# Estimates from a network trained on simulations for real and hypothetical materials

[ML-r2SCAN+rVV10] cubic BaZrO3(100)/cubic MgSe2(100) interface (remark: this method failed a lab check): work of separation = 0.6 J/m²
[ML-r2SCAN+rVV10] monoclinic Pt5Se4(001)/tetragonal ZnGeAs2(101) interface (remark: this method failed a lab check): work of separation = 0.9 J/m²
[ML-r2SCAN+rVV10] cubic CdSe(110)/CaFe2O4-type SrY2O4(001) interface, coincidence cell 2 (remark: this method failed a lab check): work of separation = 0.7 J/m²
[ML-r2SCAN+rVV10] monoclinic Ta6S(10-1)/tetragonal K2PdCl4(001) interface (remark: this method failed a lab check): work of separation = 1.6 J/m²
[ML-r2SCAN+rVV10] P21/c Ba2Bi2O5(100) on P-4m2 InGaSb2(001) [zincblende (100)] (remark: this method failed a lab check): work of separation = 0.7 J/m²
[ML-r2SCAN+rVV10] cubic ZnSe(100)/orthorhombic MoO3(100) interface (remark: this method failed a lab check): work of separation = 0.3 J/m²
[ML-r2SCAN+rVV10] Fd-3m LaRh2(100) on Pm-3m BaZrO3(100) (remark: this method failed a lab check): work of separation = 2.3 J/m²
[ML-r2SCAN+rVV10] orthorhombic RbO(001)/orthorhombic CaZrO3(100) interface (remark: this method failed a lab check): work of separation = 0.2 J/m²
[ML-r2SCAN+rVV10] fluorite-type NiSi2(111)/B2 ErMg(111) interface, coincidence cell 3 (remark: this method failed a lab check): work of separation = 3.2 J/m²
[ML-r2SCAN+rVV10] rhombohedral Pt3Te4(0001)/rhombohedral MgCN2(11-20) interface (remark: this method failed a lab check): work of separation = 0.4 J/m²
[ML-r2SCAN+rVV10] orthorhombic BaZnF4(010)/tetragonal Ba2HfS4(001) interface (remark: this method failed a lab check): work of separation = 0.6 J/m²
[ML-r2SCAN+rVV10] cubic CdF2(110)/cubic SrTiO3(110) interface (remark: this method failed a lab check): work of separation = 1.5 J/m²
[ML-r2SCAN+rVV10] Cmcm TiSi2(001) on I4/mcm Ta5Si3(101) (remark: this method failed a lab check): work of separation = 3.7 J/m²
[ML-r2SCAN+rVV10] Fm-3m PbS(111) on Cmcm CrB(010), fit 3 (remark: this method failed a lab check): work of separation = 2.1 J/m²
[ML-r2SCAN+rVV10] tetragonal SnO2(100)/orthorhombic Ni2Ge(001) interface (remark: this method failed a lab check): work of separation = 1.7 J/m²
[ML-r2SCAN+rVV10] Pnma BaSi2O5(100) on Pna21 MgGeN2(100) (remark: this method failed a lab check): work of separation = 0.8 J/m²
[ML-r2SCAN+rVV10] cubic AcH2(111)/orthorhombic AuSn4(010) interface (remark: this method failed a lab check): work of separation = 1.4 J/m²
[ML-r2SCAN+rVV10] WC-type MoP(10-11)/CsCl-type TmTl(110) interface (remark: this method failed a lab check): work of separation = 2.9 J/m²
[ML-r2SCAN+rVV10] cubic SrTe(100)/rhombohedral RbTbSe2(10-11) interface (remark: this method failed a lab check): work of separation = 0.3 J/m²
[ML-r2SCAN+rVV10] Cmcm ZrSi2(021) on I4/mmm SnF4(001) (remark: this method failed a lab check): work of separation = 0.9 J/m²
[ML-r2SCAN+rVV10] P21/m TiS3(001) on P-1 In4Sn3O12(01-1) (remark: this method failed a lab check): work of separation = 0.4 J/m²
[ML-r2SCAN+rVV10] α-Ge3N4(10-10)/palmierite-type Sr3V2O8(0001) interface (remark: this method failed a lab check): work of separation = 1.7 J/m²
[ML-r2SCAN+rVV10] Immm Ti3B4(001) on Fm-3m SnF3(100) (remark: this method failed a lab check): work of separation = 2.6 J/m²
[ML-r2SCAN+rVV10] tetragonal HfO2(001)/scheelite-type CaZnF4(112) interface (remark: this method failed a lab check): work of separation = 1.7 J/m²